Every entry in this file is a machine-learned estimate of what the listed functional would return, not a calculated or measured result. Some random noise has been added.

Question: For the N_i defect at the plane of contact between amorphous Al0.6Nd0.4O1.5 and Si(001) (remark: an idealized interface; a learned potential made the glass), what is the interfacial segregation energy (energy at the preferred interface site, taking the semiconductor interior as zero) in ML-r2SCAN? Answer: about -1.7 eV.
Estimated relaxed work of separation (cost per unit area of detaching the film, with the impurity on the more favourable face) for the Rh(001)-on-polar orthorhombic hafnia-type ZrO2(100) interface carrying a sheet density of 6.8e14 B atoms per cm² (remark: not checked against measurements) (ML-r2SCAN): 0.92 J/m2.
Question: For substitutional As on the O site and S at a site normally held by O side by side in rock-salt MgO, what is the pairing energy (isolated neutral defects minus neutral pair, positive if bound) in ML-HSE06? Answer: -0.4 eV.
If ML-HSE06 is used for substitutional Cu on the Si site in the first coordination shell of interstitial W in Si, the resulting binding energy (neutral pair relative to its separate neutral parts, positive if bound) is 2.11 eV.
ML-r2SCAN predicts the solute segregation energy (energy with the dopant at its preferred interface site less that with it in the semiconductor) for the CoSi/Si(110) heterointerface hosting the vanadium interstitial (remark: an idealized interface) to be -2.89 eV.
For the 1NN complex of substitutional Na on the Mo site with vanadium on the Mo sublattice in bulk 2H-MoS2 (remark: all defects neutral), the pairwise binding energy expected from ML-HSE06 is 0.3 eV.
For Au on the Si sublattice and a single Ag interstitial in adjacent positions in the Si (Fd-3m) lattice, the neutral-pair binding energy (positive when the pair is more stable than its separate neutral parts) at the ML-HSE06 level of theory is about 1.0 eV.
The table lists the ML-r2SCAN interface segregation energy (lowest-energy interface site minus semiconductor bulk site) for the N interstitial at the junction of Ru2Si and Ge(111) (remark: an idealized interface) as -1.9 eV.
For the nearest-neighbour pair of one O atom in an interstitial position and the H interstitial in rhombohedral LaAlO3 (remark: all defects neutral), the ML-HSE06 defect-pair binding energy is 3.1 eV.
We report the ML-HSE06 defect-pair binding energy for the centre in Cu2O resulting from the capture of the S_i defect by the Cu monovacancy (remark: all defects neutral) as about 1.5 eV.
This section concerns YB2(10-11) (aluminium diboride structure) coated with RuAl(110), with S at an areal density of 12.7 nm^-2 at the boundary (remark: not checked against measurements), whose relaxed separation energy per unit area in ML-r2SCAN is 1.6 J/m².
ML-r2SCAN predicts the relaxed separation work for a film of Al(111) on CrB-type TaB(101) with 11.9 atoms of O per square nanometre at the interface (remark: not checked against measurements) to be about 0.75 J/m2.
Result for a substitutional Ti atom in the first coordination shell of the Pt_i defect in germanium (remark: all defects neutral), ML-HSE06 level, pairwise binding energy: about 2.44 eV.
Density functional theory with ML-r2SCAN puts the segregation energy (negative when the best interface site is more stable than a site inside the semiconductor) for Be on the Si sublattice at the plane of contact between amorphous HfO2 and Si3Ge(001) (remark: an idealized interface; a learned potential made the glass) at -1.1 eV.
For an extra Ta atom between lattice sites next to a vacant lattice site in germanium, we find the ML-HSE06 pair binding energy (neutral charge states, negative if unbound) to be 3.09 eV.
Evaluating the relaxed separation energy per unit area for Mo(110) on Ti-ended TiB2(0001) (aluminium diboride structure) with 9.5 atoms of F per square nanometre between them (remark: this method has passed no lab check, and failed one on pairs that react) with ML-r2SCAN+rVV10 gives about 1.11 J/m2.
Result for a single Zr interstitial and Ti at an interstitial site in adjacent positions in the zinc-blende ZnS lattice, ML-HSE06 level, neutral binding energy (referenced to the two isolated neutral defects, positive if pairing is favoured): 2.0 eV.
